Machine-learning estimates, not calculations

[estimated HSE06] diamond cubic Si [Fd-3m], 1NN complex of a single F atom replacing Si with Au on the Si sublattice (remark: shallow levels aren't counted): ε(+1/0) referenced to the valence band edge = 0.55 eV
[ML-HSE06] alpha-quartz SiO2 [P3221], S replacing an O atom paired with Sc at a Si site (remark: shallow levels aren't counted): (+3/+2) level measured from the valence band maximum = 0.94 eV
[estimated HSE06] wurtzite ZnO [P63mc], As on Zn's site next to Li on Zn's site (remark: shallow levels aren't counted): +2/+1 level relative to the VBM = 1.69 eV
[ML-predicted HSE06] HfSiO4 [I41/amd], O at a Si site paired with Si substituting for O (remark: shallow levels aren't counted): (-5/-6) level measured from the valence band maximum = 6.64 eV
[ML-HSE06] polar orthorhombic HfO2, Al_Hf-Te_O complex (remark: shallow levels aren't counted): location of ε(+7/+5) above the valence band edge = 0.73 eV
[ML-predicted HSE06] rutile SnO2 [P42/mnm], Na on Sn's site next to Ti on Sn's site (remark: shallow levels aren't counted): -2/-3 level, VBM-referenced = 1.94 eV
[ML-predicted HSE06] monoclinic ZrO2, P at a Zr site next to a Sc atom occupying a Zr site (remark: shallow levels aren't counted): -2/-4 level, VBM-referenced = 5.07 eV